Machine-learning estimates.

Within ML-r2SCAN+rVV10, cubic ZrO2(110) with a W2C(101) overlayer (remark: this method failed a lab check) is found to have a work of separation of 2.65 J/m². InSb(110) with a Nb2O5(100) overlayer was studied in ML-r2SCAN+rVV10 (remark: this method failed a lab check), where its work of separation equals 0.37 J/m². Within ML-r2SCAN+rVV10, Zn3Mo2O9(001) with a Ba2NF(01-12) overlayer, fit 2 (remark: this method failed a lab check) is found to have a work of separation of 1.17 J/m². Rh(110) with a Hf3AlN(001) overlayer, fit 3 was studied in ML-r2SCAN+rVV10 (remark: this method failed a lab check), where its work of separation equals 5.32 J/m². Y2Ti2O7(100) with a RbHoO2(10-14) overlayer was studied in ML-r2SCAN+rVV10 (remark: this method failed a lab check), where its work of separation equals 1.24 J/m². Within ML-r2SCAN+rVV10, F-43m AlAs(110) on I4/mmm Bi2O2Se(103), fit 2 (remark: this method failed a lab check) is found to have a work of separation of 1.07 J/m². Within ML-r2SCAN+rVV10, I4/mcm CuAl2(110) on Pm-3m FeRh(111) (remark: this method failed a lab check) is found to have a work of separation of 4.53 J/m². Within ML-r2SCAN+rVV10, CsPbF3(100) with a BaSiF6(11-20) overlayer (remark: this method failed a lab check) is found to have a work of separation of 0.39 J/m². LaSF(001) with an YZn(110) overlayer was studied in ML-r2SCAN+rVV10 (remark: this method failed a lab check), where its work of separation equals 1.37 J/m². Within ML-r2SCAN+rVV10, P-3m1 SrZn2P2(10-11) on Fd-3m Bi2Ru2O7(111) (remark: this method failed a lab check) is found to have a work of separation of 1.20 J/m². Within ML-r2SCAN+rVV10, hexagonal GaN(11-20) with a Bi2MgO6(110) overlayer (remark: this method failed a lab check) is found to have a work of separation of 1.93 J/m². YNbO4(010) with a Ni3S2(01-12) overlayer was studied in ML-r2SCAN+rVV10 (remark: this method failed a lab check), where its work of separation equals 0.87 J/m². C2/c SrSiO3(10-1) on F-43m AlSb(110) was studied in ML-r2SCAN+rVV10 (remark: this method failed a lab check), where its work of separation equals 0.73 J/m². TaSi2(10-10) with an IrO2(110) overlayer was studied in ML-r2SCAN+rVV10 (remark: this method failed a lab check), where its work of separation equals 3.91 J/m². Within ML-r2SCAN+rVV10, InN(10-10) with a hexagonal NbN(10-10) overlayer (remark: this method failed a lab check) is found to have a work of separation of 1.46 J/m². Within ML-r2SCAN+rVV10, MgO(100) with a SrSn2As2(0001) overlayer, fit 2 (remark: this method failed a lab check) is found to have a work of separation of 0.33 J/m². Within ML-r2SCAN+rVV10, CsCl(110) with a ScAlN2(100) [wurtzite (11-20)] overlayer (remark: this method failed a lab check) is found to have a work of separation of 0.60 J/m². Fe(111) with a CaS(100) overlayer was studied in ML-r2SCAN+rVV10 (remark: this method failed a lab check), where its work of separation equals 1.43 J/m². Within ML-r2SCAN+rVV10, P-6m2 LiPd(10-11) on P4/mbm RbAlF4(001) (remark: this method failed a lab check) is found to have a work of separation of 0.21 J/m². Within ML-r2SCAN+rVV10, hexagonal BN(0001) with a DyCl3(010) overlayer (remark: this method failed a lab check) is found to have a work of separation of 0.23 J/m². P42/mnm ZnF2(100) on I-42d CuGaS2(110) was studied in ML-r2SCAN+rVV10 (remark: this method failed a lab check), where its work of separation equals 0.68 J/m². Nb2O5(001) with an Y4C5(010) overlayer was studied in ML-r2SCAN+rVV10 (remark: this method failed a lab check), where its work of separation equals 2.40 J/m². Within ML-r2SCAN+rVV10, GaAs(111)B with a tetragonal MoO2(100) overlayer, fit 2 (remark: this method failed a lab check) is found to have a work of separation of 0.70 J/m². Si(100) with a Zr3Si(100) overlayer, fit 3 was studied in ML-r2SCAN+rVV10 (remark: this method failed a lab check), where its work of separation equals 3.39 J/m². LaYO3(001) with a Cu2CdSnTe4(001) overlayer was studied in ML-r2SCAN+rVV10 (remark: this method failed a lab check), where its work of separation equals 0.74 J/m². Within ML-r2SCAN+rVV10, body-centered cubic W(100) with a RbCl(100) overlayer (remark: this method failed a lab check) is found to have a work of separation of 0.70 J/m². Within ML-r2SCAN+rVV10, Cu2O(110) with a K2PtCl4(100) overlayer (remark: this method failed a lab check) is found to have a work of separation of 0.70 J/m². Within ML-r2SCAN+rVV10, monoclinic BiVO4(010) with a PbSe(100) overlayer, fit 3 (remark: this method failed a lab check) is found to have a work of separation of 0.48 J/m². Within ML-r2SCAN+rVV10, Ga2S3(010) with a 4H SiC(11-20) overlayer (remark: this method failed a lab check) is found to have a work of separation of 1.38 J/m². Within ML-r2SCAN+rVV10, BaMoO4(001) with an YAg(110) overlayer (remark: this method failed a lab check) is found to have a work of separation of 1.41 J/m². Within ML-r2SCAN+rVV10, P2/c InNbO4(010) on Pm-3m YbHg(110), fit 2 (remark: this method failed a lab check) is found to have a work of separation of 2.08 J/m². Within ML-r2SCAN+rVV10, Mo(110) with a Hf2Ge(101) overlayer (remark: this method failed a lab check) is found to have a work of separation of 4.15 J/m².